Estimated by a model fitted to DFT

When Te on O's site next to Ti on Hf's site in HfO2 (Pca21) is calculated with ML-HSE, the complex binding energy (positive = bound) for Te$_{O}^{6+}$ + Ti$_{Hf}^{0}$ ⇌ (Te$_{O}$–Ti$_{Hf}$)$^{6+}$ is 1.56 eV.